Estimates from a network trained on simulations:

compound, functional, remark, n-type Schottky barrier [eV]
film of ZrIr₂ on 6H-SiC(0001̄), ML-r²SCAN with HSE06 band edges, this method failed a lab check, 0.98